Estimates for ideal, clean interfaces

Calculations on a film of W2C(101) (Pbcn) on Ti2C(111) (Fd-3m) with estimated r2SCAN+rVV10 yield an ideal work of separation of 5.1 J m-2.
With estimated r2SCAN+rVV10, we obtain for a film of YB4(110) (P4/mbm) on V2MoO8(010) (Cmm2) (remark: this method failed a lab check: work of separation) an ideal work of separation of 2.8 J m-2.
Calculations on a film of PdSi(101) (Pnma) on SrMg2Sb2(0001) (P-3m1) with estimated r2SCAN+rVV10 (remark: this method failed a lab check: work of separation) yield an ideal work of separation of 1.5 J m-2.
Calculations on a film of Ba2TiO4(010) (P2_1/c) on YVO4(110) (I4_1/amd) with estimated r2SCAN+rVV10 yield an ideal work of separation of 1.2 J m-2.
With estimated r2SCAN+rVV10, we obtain for a film of AgLaOS(001) (P4/nmm) on CuI(110) (F-43m) an ideal work of separation of 0.8 J m-2.
With estimated r2SCAN+rVV10, we obtain for P4/mmm TaRu(110) on P63/mmc Ta3AlC2(0001) an ideal work of separation of 5.4 J m-2.
Calculations on a film of TiB2(10-12) (P6/mmm) on ZrSiO4(110) (I4_1/amd) with estimated r2SCAN+rVV10 (remark: this method failed a lab check: work of separation) yield an ideal work of separation of 1.3 J m-2.
Calculations on P-6m2 MoP(10-10) on Pm-3m LaCd(111) with estimated r2SCAN+rVV10 yield an ideal work of separation of 2.8 J m-2.
With estimated r2SCAN+rVV10, we obtain for a film of Cs2SnCl6(100) (Fm-3m) on SrGd2O4(001) (Pnma) an ideal work of separation of 0.3 J m-2.
With estimated r2SCAN+rVV10, we obtain for a film of LaNi2(110) (Fd-3m) on Cu(110) (Fm-3m) an ideal work of separation of 3.6 J m-2.
With estimated r2SCAN+rVV10, we obtain for a film of BaAgP(11-20) (P6_3/mmc) on MgAl2O4(110) (Fd-3m) an ideal work of separation of 1.2 J m-2.
With estimated r2SCAN+rVV10, we obtain for a film of CoGa3(111) (P4_2/mnm) on AlB2(0001) (P6/mmm) an ideal work of separation of 2.4 J m-2.
Calculations on Pm-3n W(111) on C2/m Sc2Si2O7(010) with estimated r2SCAN+rVV10 (remark: this method failed a lab check: work of separation) yield an ideal work of separation of 2.2 J m-2.
Calculations on a film of Mo(100) (Im-3m) on W(111) (Im-3m) with estimated r2SCAN+rVV10 yield an ideal work of separation of 5.7 J m-2.
With estimated r2SCAN+rVV10, we obtain for Co(0001) on top of KBr(110) (remark: this method failed a lab check: a work of adhesion's change between two substrates) an ideal work of separation of 0.5 J m-2.
Calculations on Pnma PrScO3(100) on Cmc21 Sr2Nb2O7(010) with estimated r2SCAN+rVV10 yield an ideal work of separation of 1.3 J m-2.
With estimated r2SCAN+rVV10, we obtain for a film of ErMg(100) (Pm-3m) on ZrTe(11-20) (P-6m2) an ideal work of separation of 2 J m-2.
With estimated r2SCAN+rVV10, we obtain for a film of TiGe2(111) (Fddd) on AlTi4N3(0001) (P6_3/mmc) an ideal work of separation of 3.8 J m-2.
Calculations on a film of CoPt(101) (P4/mmm) on Cr3C(010) (Pnma) with estimated r2SCAN+rVV10 yield an ideal work of separation of 5.5 J m-2.
With estimated r2SCAN+rVV10, we obtain for P4/mmm CuAu(110) on P213 PdGa(111) an ideal work of separation of 2.7 J m-2.
Calculations on P6222 TaGe2(0001) on Pm-3m TbZn(111) with estimated r2SCAN+rVV10 yield an ideal work of separation of 3.1 J m-2.
With estimated r2SCAN+rVV10, we obtain for a film of BaMg2Sb2(0001) (P-3m1) on CaAgP(10-10) (P-62m) an ideal work of separation of 1.3 J m-2.
With estimated r2SCAN+rVV10, we obtain for a film of Pt(100) (Fm-3m) on LaP(100) (Fm-3m) (remark: this method failed a lab check: work of separation) an ideal work of separation of 3.2 J m-2.
With estimated r2SCAN+rVV10, we obtain for P63/mmc RhTe(10-11) on P63mc PbI2(0001) (remark: this method failed a lab check: work of separation) an ideal work of separation of 0.3 J m-2.